AuIr₆Ni₄V₃ (space group P3̄1m, No. 162) / ML-r²SCAN / shear modulus 122 GPa
Ca3Ni4Ga2 (space group C2/m) / ML-r²SCAN / shear modulus 29.7 GPa
Mo₂LuNaO₈ (space group I4̄, No. 82) / ML-GGA-PBEsol / shear modulus 40.0 GPa
K3Bi2Br9 (space group P-3m1) / ML-r2SCAN+rVV10 / shear modulus 6.7 GPa
MoHf₃C₄ (space group P6̄m2, No. 187) / ML-GGA-PBEsol / shear modulus 195 GPa
MnZnY₂O₆ (space group P2₁/c, No. 14) / ML-r2SCAN+U / shear modulus 81 GPa
GaInMg₂S₅ (space group Cmc2₁, No. 36) / ML-r²SCAN / shear modulus 26.4 GPa
AgGaTe₄Se (space group P1, No. 1) / ML-r2SCAN+rVV10 / shear modulus 13.3 GPa